A machine-learned model estimated all of the following values to approximate the stated functional; they are not calculations or measurements. Some random noise has been added.

The interstitial binding energy (relative to the existing neutral cluster and a distant neutral interstitial, positive if bound) obtained with surrogate HSE06 for an extra Cl atom between lattice sites attached to a complex of one vacancy and three Te on adjoining lattice sites in diamond cubic Si (Fd-3m) is about 2.52 eV.
Next is a single Bi atom replacing Si in the interfacial region of Gd (hcp)/Si(100) (remark: an idealized interface), where surrogate r2SCAN puts the segregation energy (minimum dopant energy over interface sites minus its energy within the semiconductor) at -2.0 eV.
We report the surrogate HSE06 binding energy of the complex for neutral defects (positive if bound) for In on Ga's site next to Se on Sb's site in zinc-blende GaSb (F-43m) as about 0.1 eV.
The energy of segregation (dopant at the optimal interface site minus dopant in the semiconductor) obtained with surrogate r2SCAN for Pt on Si(111) with an extra Pt atom between lattice sites at the interface (remark: an idealized interface) is about -2.2 eV.
At the surrogate HSE06 level, the binding energy (positive if they attract) (between neutral defects) for N on Si's site next to interstitial H in zinc-blende SiGe (F-43m, an ordered alloy) is about 2.1 eV.
In the surrogate r2SCAN description of the Si_Ge substitutional defect at the interface that Ge(111) forms with Zr₃Si₂ (remark: an idealized interface), the segregation energy (negative when the best interface site is more stable than a site inside the semiconductor) is -0.6 eV.
For the interface between CuAu(101) and YOF(0001) (rhombohedral oxyfluoride structure) containing F at a coverage of 1/4 ML (remark: this method failed a lab check: a work of adhesion's change between two substrates), the interfacial work of separation (both surfaces relaxed, impurity retained by the one that binds it more strongly) expected from surrogate r2SCAN+rVV10 is about 0.6 J/m².
Applied to Hf₀.₉Si₀.₁O₁.₄₅N₀.₃₆ on SiGe(100) with interstitial Ni at the interface (remark: an idealized interface; a learned potential made the glass), surrogate r2SCAN gives the dopant segregation energy (positive if the dopant prefers the semiconductor interior to every interface site) as -0.2 eV.
The table lists the surrogate r2SCAN relaxed separation work (lower of the values for leaving the impurity on the film or on the substrate) for a layer of Pt(001) on a substrate of RuO₂(110) (rutile structure) with B at a dose of 3.1e14 cm^-2 sandwiched between them (remark: not checked against measurements) as 1.21 J/m².
The predicted work of separation after relaxation for the Tl(0001)/MgF₂(101) (rutile structure) boundary decorated with S at a coverage of 0.20 ML (remark: not checked against measurements), using surrogate r2SCAN, is 0.05 J/m².
